Within ML-r2SCAN, HoNb7Cu7Te15 (space group P1) is found to have a bulk elastic modulus of 66 GPa.
Within ML-r2SCAN with HSE06 band edges, the Ga–3C-SiC(001) interface (remark: this method failed a lab check) is found to have a Schottky barrier Φn of 0.5 eV.
Antisite Se on the Bi sublattice (Se_Bi) in bismuth selenide (space group P21/c) was studied in ML-r2SCAN+rVV10 with HSE06 band edges (remark: further charges may be stable), where its E(0/-) - E_VBM equals 0.7 eV.
Within ML-r2SCAN+rVV10, the (021) surface of CrNi5 (space group Cmmm) is found to have a γ_surf of 2.9 J/m2.